Estimates, from a fitted model

Columns: ML-estimated atomic volume Ω [Å^3]; ML-estimated highest phonon frequency [cm-1]
Cr₂Si₃B₂H₁₂O₇: 9.83 2868
NaGe₂BH₂O₇ [P2₁, monoclinic]: 11.09 2167
FeSF: 14.69 499
Pd₀.₅₂Ni₀.₄₈Ge: 14.70 268
CsSmW2O8 [C2/m]: 14.71 936
LaZnNa₂F₇: 13.31 522
CoH₅SClO₅: 10.63 3215
RbPrAs4O12: 14.77 958